crystal	functional	interface dipole Δ [eV]
R-3 ZnTiO3(10-14) on Ibam Na3AgO2(001)	ML-r²SCAN+rVV10	2.60
Pb2O3(100) [P21/c] with a LaOBr(001) [P4/nmm] overlayer	ML-r²SCAN+rVV10	0.02
NaCl(100) [Fm-3m] with a LiNbO3(11-20) [R3c] overlayer, fit 2	ML-r²SCAN+rVV10	0.62
Si(100) [Fd-3m] with a Co2FeAl(100) [Fm-3m] overlayer	ML-r²SCAN+rVV10	-0.48
P-3m1 HfSe2(0001) on R-3 CrGeTe3(0001)	ML-r²SCAN+rVV10	0.19
Gd2O3(110) [Ia-3] with an IrGe(001) [Pnma] overlayer	ML-r²SCAN+rVV10	2.45
AlInAs2(112) [P-4m2] [zincblende (110)] with an AgBr(111) [Fm-3m] overlayer	ML-r²SCAN+rVV10	0.27
BaAu2P4(111) [Fddd] with a Sr2NI(10-14) [R-3m] overlayer	ML-r²SCAN+rVV10	-1.31
BN(110) [F-43m] with a Ga2O3(100) [C2/m] overlayer	ML-r²SCAN+rVV10	-1.02
ZnGa2O4(111) [Fd-3m] with a CaAg(001) [Cmcm] overlayer	ML-r²SCAN+rVV10	0.68
BP(111)B [F-43m] with a MgCl2(0001) [P-3m1] overlayer, fit 2	ML-r²SCAN+rVV10	-0.15
I-42d AgAlS2(101) on P63/mmc Zr2N2S(0001)	ML-r²SCAN+rVV10	1.04
Pm-3m PrMg(100) on I-42d CuBSe2(101)	ML-r²SCAN+rVV10	-1.58
R-3m CuGaO2(01-12) on Fm-3m Na2S(111)	ML-r²SCAN+rVV10	1.51
NaF(100) [Fm-3m] with a Co(0001) [P63/mmc] overlayer, fit 2	ML-r²SCAN+rVV10	1.71
ZnSe2(100) [Pa-3] with a RuB2(110) [Pmmn] overlayer	ML-r²SCAN+rVV10	0.40